Estimates only: a machine-learned model predicted what each named method would give, and no value below is a calculation or measurement. Some random noise has been added.

Result for a complex of S at an interstitial site and a substitutional vanadium dopant in diamond-cubic Ge (Fd$\bar{3}$m, cubic), ML-HSE06 level, binding energy (isolated defects minus complex) for neutral pair from neutral constituents: 1.45 eV.
In this work, the trap binding energy (last interstitial only, all species neutral, positive if trapped) for sulfur at an interstitial site added to the vacancy-dopant cluster GaV in germanium at the ML-HSE06 level is about 4.03 eV.
If ML-r2SCAN is used for the Mg(0001)/B-terminated aluminium diboride-structured MgB₂(0001) junction incorporating 7.0 atoms/nm² of phosphorus (remark: not checked against measurements), the resulting relaxed work of separation is about 1.8 J/m².
The relaxed work of separation (cost per unit area of detaching the film, with the impurity on the more favourable face) obtained with ML-r²SCAN+rVV10 for Re(0001)/Ta-terminated CuAl2-structured Ta₂B(001) with hydrogen at a coverage of 3/4 ML between film and substrate (remark: this method has passed no lab check, and failed one on pairs that react) is 3.97 J/m².
The value we adopt for the ML-HSE06 pair binding energy (energy released on pairing) for neutral defects of Na on Si's site next to Zn on Ge's site in zinc-blende SiGe (F-43m, an ordered alloy) is 1.5 eV.
If ML-r2SCAN is used for Sr-terminated orthorhombic perovskite-structured SrHfO₃(101) covered first with nitrogen at 2/3 monolayer coverage and then with RuAl(110) (remark: not checked against measurements), the resulting relaxed interfacial work of separation is 0.34 J/m².
ML-r2SCAN predicts the best-site segregation energy (interface minus semiconductor interior) for phosphorus substituting for Si at the Si(100) face beneath a layer of a-Ta₀.₇Ga₀.₃O₂.₂ (remark: an idealized interface; a learned potential made the glass) to be -0.4 eV.
The ML-r2SCAN prediction for the relaxed work of separation (cost per unit area of detaching the film, with the impurity on the more favourable face) of Nb(110) on TiAl-terminated antiperovskite-structured Ti₃AlC(111) with 7.2e14 sulfur atoms per square centimetre where the two meet (remark: not checked against measurements) is 2.22 J/m².
Turning to rhombohedral oxyfluoride-structured YOF(0001) covered first with a sheet density of 4.0e14 fluorine atoms per cm² and then with NiAl(110) (remark: not checked against measurements), the ML-r2SCAN relaxed adhesion energy (work per area to split the interface, minimized over which surface keeps the impurity) amounts to 0.60 J/m².
